All values below are estimates from a machine-learned model of what the named method would give, not calculations or measurements. Some random noise has been added.

Using ML-estimated HSE06, we find that the neutral-pair binding energy (positive when the pair is more stable than its separate neutral parts) for the 1NN complex of Be substituting for Mo with a vacant Mo site in bulk 2H-MoS2 is 1.05 eV.
Using ML-estimated HSE06, we find that the association energy (energy released on pairing, with all species neutral) for the first-neighbour pair formed by an extra Ag atom between lattice sites and a vacancy on the O sublattice in α-quartz SiO2 is 3.00 eV.
For an interstitial Ta atom adjacent to a single Bi atom replacing Ga in β-Ga2O3, ML-estimated HSE06 gives the neutral-pair binding energy as 1.37 eV.
[ML-estimated HSE06] The neutral binding energy (referenced to the two isolated neutral defects, positive if pairing is favoured) for tetragonal SrTiO3 containing substitutional Ca on the Sr site and Mn at an interstitial site as nearest neighbours is 1.9 eV.
The value we adopt for the ML-estimated HSE06 pair binding energy of Fe occupying one Zn site next to Sb occupying one Te site in ZnTe (F-43m) (remark: all defects neutral) is about 2.2 eV.
